Estimated by a model fitted to DFT

Task: estimate the ML-r2SCAN result for niobium migration by the vacancy mechanism in SiC in F-43m (3C, on Si's site, paired with a vacancy of Si, charge 0).
Answer: migration barrier 4.83 eV

Q: What does ML-r2SCAN give for vacancy-mediated Ag_C (V_C partner) in TiC in Fm-3m (rock-salt)?
A: The migration barrier is 5.25 eV.

Q: What does ML-r2SCAN give for Bi(i) in the +1 charge state in C (diamond-cubic)?
A: The migration enthalpy is 5.51 eV.

Task: estimate the ML-predicted r2SCAN result for vacancy-mediated bromine diffusion in La2O3 in P-3m1 (hexagonal, on O's site, paired with a vacancy of O, charge +3).
Answer: migration barrier 1.74 eV

Task: estimate the estimated r2SCAN result for P(i) with charge +3 in AlN (wurtzite).
Answer: migration enthalpy 1.5 eV

Task: estimate the ML-predicted HSE06 result for interstitial Ge diffusion in Al2O3 in R-3c (corundum, charge +2).
Answer: migration barrier 2.48 eV

Task: estimate the estimated r2SCAN result for O_i in the -2 charge state in AlAs (zinc-blende).
Answer: activation energy for migration 2.15 eV

Task: estimate the ML-predicted r2SCAN result for P substituting O and migrating via a O vacancy, q = -1 in HfO2 (monoclinic).
Answer: migration enthalpy 3.14 eV

Task: estimate the ML-predicted r2SCAN result for Mo in interstitial configuration carrying total charge +6 in ZrO2 (tetragonal).
Answer: long-range migration barrier 3.01 eV

Task: estimate the ML-predicted r2SCAN result for Hf_int, q = +4 in YF3 (orthorhombic).
Answer: energy barrier for diffusion (excluding formation) 2.28 eV

Q: What does estimated r2SCAN give for substitutional Ni on the In sublattice diffusing with a In vacancy with charge -2 in InP (zinc-blende)?
A: The hopping barrier for long-range diffusion is 1.99 eV.

Task: estimate the ML-r2SCAN result for mobile interstitial Ga [+1] in CaF2 (fluorite-type).
Answer: migration energy 1.25 eV

Task: estimate the surrogate HSE06 result for the interstitial Mo atom [+2] in Ge (diamond-cubic).
Answer: kinetic barrier to long-range diffusion 1.12 eV

Task: estimate the ML-estimated HSE06 result for B on interstitial sites in the +1 charge state in Y2O3 in Ia-3 (bixbyite).
Answer: migration enthalpy 1.76 eV

Task: estimate the surrogate r2SCAN result for the +5 state of interstitially diffusing Bi in cuprite Cu2O.
Answer: activation energy for migration 1.3 eV

Task: estimate the ML-estimated r2SCAN result for diffusing H interstitials, q = +1 in bulk 2H-MoS2.
Answer: migration barrier 0.55 eV

Task: estimate the ML-estimated HSE06 result for cobalt migration by the interstitial mechanism in ZnSe in F-43m (zinc-blende, charge 0).
Answer: long-range migration barrier 0.4 eV

Q: What does ML-predicted r2SCAN give for Sb on interstitial sites with charge +1 in zinc-blende BAs?
A: The activation energy for migration is 1.67 eV.

Q: What does estimated HSE06 give for the Fe interstitial [+1] in In2O3 (bixbyite)?
A: The migration enthalpy is 0.61 eV.

Q: What does ML-predicted HSE06 give for Ge_Cd + V_Cd complex with charge 0 in CdTe in F-43m (zinc-blende)?
A: The migration enthalpy is 1.88 eV.

Task: estimate the ML-HSE06 result for the B interstitial, q = +1 in wurtzite BeO.
Answer: migration barrier 1.26 eV

Task: estimate the surrogate r2SCAN result for As(i)^-1 in GaP (zinc-blende).
Answer: diffusion barrier 0.81 eV

Q: What does estimated HSE06 give for the interstitial Fe atom carrying total charge 0 in Ga2O3 (β-phase)?
A: The migration barrier is 0.24 eV.

Q: What does ML-r2SCAN give for the Mn interstitial in charge state +3 in ZnO in P63mc (wurtzite)?
A: The energy barrier for diffusion (excluding formation) is 0.86 eV.

Task: estimate the ML-estimated HSE06 result for Mn migration by the interstitial mechanism in GeO2 in P3121 (α-quartz, charge 0).
Answer: activation energy for migration 0.36 eV

Q: What does surrogate HSE06 give for Pd interstitial with charge +1 in garnet Y3Al5O12?
A: The migration barrier is 0.5 eV.

Task: estimate the ML-estimated r2SCAN result for S_int carrying total charge 0 in ZrSiO4 (zircon-type).
Answer: migration barrier 0.55 eV

Task: estimate the ML-estimated r2SCAN result for the +2 state of the Be interstitial in BN in F-43m (zinc-blende).
Answer: hopping barrier for long-range diffusion 1.46 eV

Task: estimate the surrogate r2SCAN result for the vanadium–vacancy pair moving on the N sublattice in WC-type tantalum nitride in No. 187.
Answer: migration barrier 4.46 eV

Task: estimate the ML-estimated r2SCAN result for Ru(i)^+2 in InGaAs2 in P-4m2 (ordered zinc-blende).
Answer: kinetic barrier to long-range diffusion 0.78 eV

Q: What does ML-r2SCAN give for Hf in interstitial configuration with charge +2 in SnO (tetragonal)?
A: The migration barrier is 1.33 eV.

Q: What does ML-estimated r2SCAN give for the +3 state of Br on interstitial sites in WSe2 in P63/mmc (bulk 2H)?
A: The migration barrier is 1.26 eV.